- junction between β-Al₀.₂₅In₀.₂₅Ga₁.₅O₃ and β-AlInₓGa₁₋ₓO₃ (x = 0.25) grown on β-Ga₂O₃(010): an ML model of a dielectric-dependent hybrid + spin-orbit coupling (remark: this method failed a lab check) conduction band offset (β-AlIn₀.₂₅Ga₀.₇₅O₃ relative to β-Al₀.₂₅In₀.₂₅Ga₁.₅O₃) 0.63 eV
- β-AlYO3/β-Al1.25In0.5Ga0.25O3 on β-Al0.25Ga1.75O3(001): an ML model of a dielectric-dependent hybrid + spin-orbit coupling (remark: this method failed a lab check) conduction band offset (β-Al₁.₂₅In₀.₅Ga₀.₂₅O₃ relative to β-AlYO₃) -1.65 eV
- junction between KTaₓSb₁₋ₓO₃ (x = 0.25) and YAlₓIn₁₋ₓO₃ (x = 0.25) grown on NdGaO₃(001): an ML model of a dielectric-dependent hybrid + spin-orbit coupling (remark: this method failed a lab check) conduction band offset (YAl₀.₂₅In₀.₇₅O₃ relative to KTa₀.₂₅Sb₀.₇₅O₃) 2.54 eV
- junction between SrHfO₃ and KTaO₃ grown on LaScO₃(001): an ML model of a dielectric-dependent hybrid + spin-orbit coupling (remark: this method failed a lab check) conduction band offset (KTaO₃ relative to SrHfO₃) -2.36 eV
- YScO3/Sr0.5Pb0.5HfO3 on YScO3(001): an ML model of a dielectric-dependent hybrid + spin-orbit coupling (remark: this method failed a lab check) conduction band offset (Sr₀.₅Pb₀.₅HfO₃ relative to YScO₃) -2.06 eV
- junction between SrZrₓTi₁₋ₓO₃ (x = 0.5) and Sr₀.₅Pb₀.₅Hf₀.₅Ge₀.₅O₃ grown on K₀.₅Ag₀.₅NbO₃(001): an ML model of a dielectric-dependent hybrid + spin-orbit coupling (remark: this method failed a lab check) conduction band offset (Sr₀.₅Pb₀.₅Hf₀.₅Ge₀.₅O₃ relative to SrZr₀.₅Ti₀.₅O₃) 0.61 eV
- K0.5Ag0.5NbO3/SrSn0.25Ti0.75O3 on KTaO3(001): an ML model of a dielectric-dependent hybrid + spin-orbit coupling (remark: this method failed a lab check) conduction band offset (SrSn₀.₂₅Ti₀.₇₅O₃ relative to K₀.₅Ag₀.₅NbO₃) 0.65 eV
- junction between CaZrO₃ and CaₓPb₁₋ₓSnO₃ (x = 0.5) grown on Sr₀.₅Ca₀.₅HfO₃(001): an ML model of a dielectric-dependent hybrid + spin-orbit coupling (remark: this method failed a lab check) conduction band offset (Ca₀.₅Pb₀.₅SnO₃ relative to CaZrO₃) -1.71 eV
- junction between YAlₓSc₁₋ₓO₃ (x = 0.5) and PbTiO₃ grown on LaScO₃(001): an ML model of a dielectric-dependent hybrid + spin-orbit coupling (remark: this method failed a lab check) conduction band offset (PbTiO₃ relative to YAl₀.₅Sc₀.₅O₃) -2.86 eV
- junction between PbTiO₃ and YLuO₃ grown on SrTiO₃(001): an ML model of a dielectric-dependent hybrid + spin-orbit coupling (remark: this method failed a lab check) conduction band offset (YLuO₃ relative to PbTiO₃) 3.46 eV
- junction between PbGeO₃ and LaScₓIn₁₋ₓO₃ (x = 0.75) grown on KNbO₃(001): an ML model of a dielectric-dependent hybrid + spin-orbit coupling (remark: this method failed a lab check) conduction band offset (LaSc₀.₇₅In₀.₂₅O₃ relative to PbGeO₃) 3.95 eV
- junction between AgNbO₃ and KSbO₃ grown on AgNbO₃(001): an ML model of a dielectric-dependent hybrid + spin-orbit coupling (remark: this method failed a lab check) conduction band offset (KSbO₃ relative to AgNbO₃) -1.86 eV
- junction between BaₓPb₁₋ₓSnO₃ (x = 0.5) and LaₓY₁₋ₓScO₃ (x = 0.5) grown on LaInO₃(001): an ML model of a dielectric-dependent hybrid + spin-orbit coupling (remark: this method failed a lab check) conduction band offset (La₀.₅Y₀.₅ScO₃ relative to Ba₀.₅Pb₀.₅SnO₃) 3.16 eV
- junction between β-(AlₓGa₁₋ₓ)₂O₃ (x = 0.75) and β-(InₓGa₁₋ₓ)₂O₃ (x = 0.125) grown on β-AlGaO₃(−201): an ML model of a dielectric-dependent hybrid + spin-orbit coupling (remark: this method failed a lab check) conduction band offset (β-In₀.₂₅Ga₁.₇₅O₃ relative to β-Al₁.₅Ga₀.₅O₃) -1.40 eV
- junction between Sr₀.₅Ba₀.₅Hf₀.₅Sn₀.₅O₃ and LaGaₓSc₁₋ₓO₃ (x = 0.25) grown on SrSnO₃(001): an ML model of a dielectric-dependent hybrid + spin-orbit coupling (remark: this method failed a lab check) conduction band offset (LaGa₀.₂₅Sc₀.₇₅O₃ relative to Sr₀.₅Ba₀.₅Hf₀.₅Sn₀.₅O₃) 0.12 eV
- junction between BaHfₓTi₁₋ₓO₃ (x = 0.25) and CaZrₓTi₁₋ₓO₃ (x = 0.75) grown on LaScO₃(001): an ML model of a dielectric-dependent hybrid + spin-orbit coupling (remark: this method failed a lab check) conduction band offset (CaZr₀.₇₅Ti₀.₂₅O₃ relative to BaHf₀.₂₅Ti₀.₇₅O₃) 1.02 eV
- junction between β-AlₓIn₁₋ₓGaO₃ (x = 0.5) and β-(AlₓIn₁₋ₓ)₂O₃ (x = 0.75) grown on β-Ga₂O₃(001): an ML model of a dielectric-dependent hybrid + spin-orbit coupling (remark: this method failed a lab check) conduction band offset (β-Al₁.₅In₀.₅O₃ relative to β-Al₀.₅In₀.₅GaO₃) 0.84 eV
- β-Al0.25In0.25Ga1.5O3/β-AlGaO3 on β-Al1.25Ga0.75O3(−201): an ML model of a dielectric-dependent hybrid + spin-orbit coupling (remark: this method failed a lab check) conduction band offset (β-AlGaO₃ relative to β-Al₀.₂₅In₀.₂₅Ga₁.₅O₃) 0.87 eV
- K0.5Na0.5Ta0.5Nb0.5O3/LaAl0.75Y0.25O3 on CaZr0.5Ge0.5O3(001): an ML model of a dielectric-dependent hybrid + spin-orbit coupling (remark: this method failed a lab check) conduction band offset (LaAl₀.₇₅Y₀.₂₅O₃ relative to K₀.₅Na₀.₅Ta₀.₅Nb₀.₅O₃) 2.88 eV
- BaSnO3/BaHf0.75Sn0.25O3 on BaSnO3(001): an ML model of a dielectric-dependent hybrid + spin-orbit coupling (remark: this method failed a lab check) conduction band offset (BaHf₀.₇₅Sn₀.₂₅O₃ relative to BaSnO₃) 3.28 eV
- junction between β-(AlₓGa₁₋ₓ)₂O₃ (x = 0.375) and β-Al₀.₂₅In₀.₅Ga₁.₂₅O₃ grown on β-In₀.₂₅Ga₁.₇₅O₃(010): an ML model of a dielectric-dependent hybrid + spin-orbit coupling (remark: this method failed a lab check) conduction band offset (β-Al₀.₂₅In₀.₅Ga₁.₂₅O₃ relative to β-Al₀.₇₅Ga₁.₂₅O₃) -0.95 eV
- junction between β-(AlₓGa₁₋ₓ)₂O₃ (x = 0.75) and β-Al₁.₂₅In₀.₂₅Ga₀.₅O₃ grown on β-AlIn₀.₂₅Ga₀.₇₅O₃(−201): an ML model of a dielectric-dependent hybrid + spin-orbit coupling (remark: this method failed a lab check) conduction band offset (β-Al₁.₂₅In₀.₂₅Ga₀.₅O₃ relative to β-Al₁.₅Ga₀.₅O₃) -0.43 eV
- K0.5Na0.5Ta0.25Nb0.75O3/SrHf0.25Sn0.75O3 on BaSnO3(001): an ML model of a dielectric-dependent hybrid + spin-orbit coupling (remark: this method failed a lab check) conduction band offset (SrHf₀.₂₅Sn₀.₇₅O₃ relative to K₀.₅Na₀.₅Ta₀.₂₅Nb₀.₇₅O₃) 1.45 eV
- β-Al0.5In0.25Ga1.25O3/β-Al1.5In0.5O3 on β-In0.5Ga1.5O3(001): an ML model of a dielectric-dependent hybrid + spin-orbit coupling (remark: this method failed a lab check) conduction band offset (β-Al₁.₅In₀.₅O₃ relative to β-Al₀.₅In₀.₂₅Ga₁.₂₅O₃) 0.62 eV